ML-DFT-HSE06 gives a chromium interstitial in CrSbTe₃ [R3m, rhombohedral] (remark: further charges may be stable) a transition level above valence band (+1/0) of 0.48 eV.
ML-r2SCAN+rVV10 with HSE06 band edges gives the NbN(100)/monolayer α-In₂Se₃ (tetrahedral In down) junction (remark: this method failed a lab check) an electron barrier of 0.00 eV.
ML-DFT-r2SCAN predicts that the (101) surface of ZnSnSiO5 [Pcca] has an ionization energy of 7.10 eV.
ML-r2SCAN+rVV10 with HSE06 band edges gives the HfSiS/monolayer MoSe₂ junction (remark: this method failed a lab check) an electron barrier of 0.98 eV.
ML-DFT-r2SCAN predicts that Bi2MgPbO6 [R3] (at 300 K) has an isotopically pure lattice thermal conductivity of 2.47 W/(m K).
ML-DFT-r2SCAN gives La₃₂N₃₁Se [Pm-3m, cubic] a formation energy of -1.55 eV/atom.
ML-DFT-r2SCAN predicts that MgGe₂Se₃ [Immm, orthorhombic] has an estimated band gap of 0.60 eV.
ML-r2SCAN+rVV10 gives Ga(010) on Ti2N(110) (anti-rutile structure) (remark: this method failed a lab check) a work of separation of 2.88 J/m².
ML-RPBE gives Ca₄Zn₂O (001) [I4/mmm, tetragonal] an adsorption energy of N by RPBE of -0.61 eV.
ML-DFT-r2SCAN predicts that a-SiLaAlOx (Si:La:Al = 39:31:30) (remark: a learned potential made the glass) has an estimated gap with tail states of 4.40 eV.
ML-r2SCAN+rVV10 with HSE06 band edges predicts that the Rh₂O₃(100)/BaSiF₆(11-20) heterojunction has a valence offset (film less substrate) of 4.52 eV.
ML-r2SCAN+rVV10 with HSE06 band edges predicts that AlN(10-10) with a Ti₃AlN(100) overlayer (remark: this method failed a lab check) has an electron barrier of 2.51 eV.